Approximate values: calculated results with some random noise added.

Density functional theory with approximate HSE06 + SOC puts the barrier height for holes going from the first layer to the second layer for the junction between In$_{0.3125}$Al$_{0.6875}$As$_{0.5625}$Sb$_{0.4375}$ and InAs$_{0.375}$P$_{0.5}$Sb$_{0.125}$ grown on GaSb(001) at about 0.40 eV.
The impurity transfer energy from bulk GaAs to bulk In$_{0.5}$Ga$_{0.5}$P for Bi substituting for As or P at the In$_{0.5}$Ga$_{0.5}$P/GaAs(001) interface (1.56×10¹⁴ per cm²), according to approximate HSE, is 0.1 eV.
The table lists the approximate HSE association energy (neutral defects, positive if bound) for Ga on Al's site next to interstitial H in alpha-Al2O3 (R-3c) as about -0.33 eV.
With exchange and correlation described by approximate HSE, the energy change on moving the impurity from bulk germanium to the interface for Sn in place of Ge or Si at the interface of Si0.5Ge0.5 on Ge(001) (1.55×10¹⁴ per cm²) (remark: the alloy is an ordered stand-in) is -0.04 eV.
With the approximate HSE functional, the (+/0) donor level below the conduction band for the (In$_{Si}$ + Sn$_{Si}$) complex in silicon-I (remark: at or just beyond a band edge in HSE06) works out to 1.1 eV.
According to approximate HSE, the migration barrier in all three dimensions for V$_{In}$-mediated Ti$_{In}$ diffusion in bixbyite indium oxide (Ia-3, 2- charge state) (remark: The lowest form's or the saddle's largest moves, in the smaller cell and then in HSE06, add up to over 0.8 Å, so HSE06's value is less sure) equals 2.8 eV.
[approximate r²SCAN] The partitioning energy (bulk Si$_{0.5}$Ge$_{0.5}$ minus bulk Si) for Mg_Ge or Mg_Si at the Si$_{0.5}$Ge$_{0.5}$/Si(111) interface (1.95×10¹⁴ per cm²) (remark: the alloy is an ordered stand-in) is -0.50 eV.
Property: migration barrier within the (0 0 1) plane; system: W$_{i}$ migration in hexagonal lanthanum oxide (P-3m1, 6+ charge state); approximate HSE value: about 1.4 eV.
Note that the approximate HSE association energy (neutral defects, positive if bound) for the (Ag$_{Zn}$ + Sn$_{Zn}$) complex in wurtzite zinc oxide (P6$_{3}$mc) is 2.4 eV.
